Estimated by a model fitted to DFT

* 4H-SiC, complex of silicon-site vanadium and silicon-site gallium: surrogate HSE E<sub>b</sub> (energy cost of separating the pair) for (Ga<sub>Si</sub>–vanadium<sub>Si</sub>)[-2] formed from Ga<sub>Si</sub>[-1] + vanadium<sub>Si</sub>[-1] -0.48 eV
* zircon, ZrSiO4, one In atom in place of a host Zr atom next to the Cl interstitial: estimated HSE06 binding energy of the pair in charge state -1 0.37 eV